Estimated by a model fitted to DFT

compound; theory; remark; interfacial work of separation [J/m2]
R-3c Ti2O3(01-12) on P42/mnm TaO2(101); ML-predicted r²SCAN+rVV10; -; 2.89
P6/mmm MgB2 (0001)/P63/mcm Y5Ge3 (0001); ML-predicted r²SCAN+rVV10; -; 3.74
Pm-3n Mo3Ga(100) on Pnma Co2Si(001); ML-predicted r²SCAN+rVV10; -; 4.39
SnO2 (110) (rutile structure)/Zn (0001) interface; ML-predicted r²SCAN+rVV10; this method failed a lab check: a work of adhesion's change between two substrates; 1.25
P63/mmc Ti2AlC(0001) on Fm-3m Co2MnSi(111); ML-predicted r²SCAN+rVV10; -; 4.76
Fm-3m GeTe (111)/P-3m1 SrMg2As2 (0001); ML-predicted r²SCAN+rVV10; -; 0.78
R-3m RbLuO2 (0001)/Fm-3m Li2Te (111); ML-predicted r²SCAN+rVV10; -; 0.19
P213 CoSi (100)/Fm-3m HfN (100); ML-predicted r²SCAN+rVV10; -; 3.06
P63/mmc Zr (0001)/Cmc21 SrBi2Ta2O9 (100); ML-predicted r²SCAN+rVV10; this method failed a lab check: work of separation; 4.67
I4/mmm Pa (101)/R-3 ZnTiO3 (10-14); ML-predicted r²SCAN+rVV10; this method failed a lab check: work of separation; 3.26
P63/mcm Hf5Al3N (10-10)/P-4m2 InGaP2 (112) [zincblende (110)]; ML-predicted r²SCAN+rVV10; this method failed a lab check: work of separation; 2.28
CuAu(101) on GeO2(100) (rutile structure); ML-predicted r²SCAN+rVV10; this method failed a lab check: a work of adhesion's change between two substrates; 0.62
Fd-3m YPt2 (111)/R-3m TlSbTe2 (0001); ML-predicted r²SCAN+rVV10; this method failed a lab check: work of separation; 1.27
Pnnm NiSb2 (101)/F-43m AlSb (100); ML-predicted r²SCAN+rVV10; this method failed a lab check: work of separation; 1.25
Fm-3m ThN(100) on Fm-3m Pb(111); ML-predicted r²SCAN+rVV10; -; 1.37
Pnma YF3(010) on P-3m1 Tm2O2S(01-11); ML-predicted r²SCAN+rVV10; -; 0.71
Im-3m Ta (110)/Pm-3m ScRh3 (100); ML-predicted r²SCAN+rVV10; -; 6.33
P6/mmm YSi2(10-10) on P-3m1 La2O3(0001); ML-predicted r²SCAN+rVV10; this method failed a lab check: work of separation; 0.92
P2/c ZnWO4 (110)/R-3m YOF (0001); ML-predicted r²SCAN+rVV10; -; 0.63
P-3m1 PdTe2 (0001)/P6/mmm LaZn5 (0001); ML-predicted r²SCAN+rVV10; -; 1.6
P6/mmm LaCu2 (0001)/P63/mmc BN (0001); ML-predicted r²SCAN+rVV10; this method failed a lab check: work of separation; 0.46
Pm-3m ScPt3(100) on P-4m2 AlInAs2(001) [zincblende (100)]; ML-predicted r²SCAN+rVV10; this method failed a lab check: work of separation; 2.21
P-3m1 TiTe2 (0001)/P42/mnm CoGa3 (100); ML-predicted r²SCAN+rVV10; -; 0.82
C2/m PaOBr3 (10-1)/Pnma CaTiO3 (100); ML-predicted r²SCAN+rVV10; -; 0.67